Surrogate-model predictions

LaCu2(10-11) deposited on hexagonal GaN(11-20) by estimated r²SCAN+rVV10 (remark: this method failed a lab check: work of separation) -> work of separation W_sep 1.77 J m⁻²
LaRh2(111) deposited on MgSe(100) by estimated r²SCAN+rVV10 (remark: this method failed a lab check: work of separation) -> work of separation W_sep 1.4 J m⁻²
PbTe(110) deposited on Mg2Si(110) by estimated r²SCAN+rVV10 -> work of separation W_sep 1.14 J m⁻²
Au(111) deposited on La2Zr2O7(110) by estimated r²SCAN+rVV10 (remark: this method failed a lab check: work of separation) -> work of separation W_sep 0.65 J m⁻²
Rh(111) deposited on SrSn(010) by estimated r²SCAN+rVV10 -> work of separation W_sep 2.18 J m⁻²
RbF(100) deposited on La2Si2O7(001) by estimated r²SCAN+rVV10 -> work of separation W_sep 0.71 J m⁻²
IrGe(011) deposited on CoSi2(110) by estimated r²SCAN+rVV10 -> work of separation W_sep 3.22 J m⁻²
YZn(111) deposited on Ti3InN(111) by estimated r²SCAN+rVV10 -> work of separation W_sep 2.67 J m⁻²
TmMg(100) deposited on HfSi2(010) by estimated r²SCAN+rVV10 -> work of separation W_sep 4.04 J m⁻²
LiGa(111) deposited on Bi2GeTe4(0001) by estimated r²SCAN+rVV10 (remark: this method failed a lab check: work of separation) -> work of separation W_sep 0.69 J m⁻²
AuSn(10-11) deposited on Ru5Si3(010) by estimated r²SCAN+rVV10 -> work of separation W_sep 2.57 J m⁻²
SnS2(0001) deposited on GeS(100) by estimated r²SCAN+rVV10 -> work of separation W_sep 0.33 J m⁻²
C2/c Cu6Sn5(110) on Fm-3m ScN(100) by estimated r²SCAN+rVV10 (remark: this method failed a lab check: work of separation) -> work of separation W_sep 1.44 J m⁻²
BaSnO3(100) deposited on PdP2O6(010) by estimated r²SCAN+rVV10 -> work of separation W_sep 0.76 J m⁻²
LaPt2(110) deposited on NaCl(110) by estimated r²SCAN+rVV10 (remark: this method failed a lab check: work of separation) -> work of separation W_sep 0.93 J m⁻²
Ir3Si(001) deposited on CrB(010) by estimated r²SCAN+rVV10 -> work of separation W_sep 5.44 J m⁻²
VP(10-10) deposited on YPt3(100) by estimated r²SCAN+rVV10 -> work of separation W_sep 3.69 J m⁻²
BaNb2O6(010) deposited on ScNbO4(110) by estimated r²SCAN+rVV10 -> work of separation W_sep 0.91 J m⁻²
HfGe2(010) deposited on NbPd3(101) by estimated r²SCAN+rVV10 -> work of separation W_sep 3.56 J m⁻²
Ag(111) deposited on YB6(111) by estimated r²SCAN+rVV10 -> work of separation W_sep 1.64 J m⁻²
HoTl(111) deposited on CoSi2(110) by estimated r²SCAN+rVV10 -> work of separation W_sep 2.75 J m⁻²
Cmc21 MoP2(010) on Pnma Cr3C(001) by estimated r²SCAN+rVV10 -> work of separation W_sep 5.07 J m⁻²
P63/mmc NiSb(10-11) on Fm-3m YH2(111) by estimated r²SCAN+rVV10 -> work of separation W_sep 1.98 J m⁻²
Bi(0001) on ZrO2(100) (polar orthorhombic hafnia structure) by estimated r²SCAN+rVV10 (remark: this method failed a lab check: a work of adhesion's change between two substrates) -> work of separation W_sep 0.38 J m⁻²